Machine-learning estimates, not calculations

Crystal	Space group	Case	Functional	Result
C	Fd-3m	interstitial C next to interstitial Na	ML-estimated HSE06	binding energy (positive if they attract) (between neutral defects) 4.29 eV
zinc-blende SiGe	F-43m	C on Si's site next to Zn on Ge's site, an ordered alloy	ML-HSE06	binding energy (positive if they attract) (between neutral defects) 0.3 eV
anatase (TiO$_{2}$)	-	Na on the Ti site paired with Mg on the Ti site	estimated HSE06	binding energy (positive if they attract) (Fermi level at the host's own trapped hole's level) 0.49 eV
GaN	-	Ca on the Ga site paired with C on the Ga site	ML-estimated HSE06	binding energy (positive if they attract) (C_Ga(+1) + Ca_Ga(0) → C_Ga–Ca_Ga(+1)) 1.52 eV
wurtzite BeO	P6$_{3}$mc	Sc on the Be site paired with C on the O site	surrogate HSE06	binding energy (positive if they attract) (C_O(+2) + Sc_Be(+1) → C_O–Sc_Be(+3)) -0.26 eV
Ge	-	K at an interstitial site paired with a Te substitutional	surrogate HSE06	binding energy (positive if they attract) (Te_Ge(+2) + K_i(+1) → Te_Ge–K_i(+3)) -0.5 eV
MgO	Fm-3m	P on O's site next to Sn on Mg's site	estimated HSE06	binding energy (positive if they attract) (P_O(-1) + Sn_Mg(0) → P_O–Sn_Mg(-1)) 0.95 eV
rhombohedral AlLaO$_{3}$	-	Re on the La site paired with Mo on the Al site	ML-HSE06	binding energy (positive if they attract) (Fermi level at mid-gap) 0.26 eV
AlN	-	Cl at an interstitial site paired with B on the Al site	ML-predicted HSE06	binding energy (positive if they attract) (B_Al(0) + Cl_i(0) → B_Al–Cl_i(0)) 1.39 eV
monoclinic HfO2	P21/c	Y on Hf's site next to interstitial K	ML-HSE06	binding energy (positive if they attract) (between neutral defects) 5.44 eV
4H-SiC	-	F at an interstitial site paired with Ge on the C site	estimated HSE06	binding energy (positive if they attract) (Ge_C(0) + F_i(-1) → Ge_C–F_i(-1)) 0.24 eV
zinc-blende GaAs	F-43m	As on Ga's site next to P on As's site	ML-estimated HSE06	binding energy (positive if they attract) (As_Ga(+2) + P_As(0) → As_Ga–P_As(+2)) -0.12 eV